{"formula": "LaAc(BO3)2", "sg": "C2/c", "case": "at 300 K", "xc": "ML-r2SCAN meta-GGA", "monoisotopic lattice thermal conductivity [W m-1 K-1]": 2.14}
{"formula": "monoclinic RbSb2 (rubidium antimonide)", "sg": "C2/m", "case": "at 300 K", "xc": "ML-r2SCAN+rVV10", "monoisotopic lattice thermal conductivity [W m-1 K-1]": 0.85}